Surrogate-model predictions for known or invented materials

According to ML-r2SCAN meta-GGA, TaCoGa4 (space group C2/m) has a density of 10 g/cm³.
According to ML-r2SCAN meta-GGA, gallium(III) fluoride (GaF3) (space group Cmcm) has a density of 4.1 g/cm³.
According to ML-r2SCAN meta-GGA, Y7Ti2Cu7Si21N21O3 (space group Pbam) has a density of 4.5 g/cm³.
According to ML-r2SCAN+D4, Te2S (space group P-3m1) has a density of 5.7 g/cm³.
At the ML-r2SCAN meta-GGA level, HfGe9Mo2Ir3W8 (space group Amm2) shows a density of 14 g/cm³.
At the ML-r2SCAN meta-GGA level, Hf3Cu (space group Immm) shows a density of 13 g/cm³.
According to ML-r2SCAN+rVV10, FrNaSbP10Au2 (space group P-1) has a density of 4.9 g/cm³.
At the ML-r2SCAN meta-GGA level, Sn4N (space group Pmma) shows a density of 6.1 g/cm³.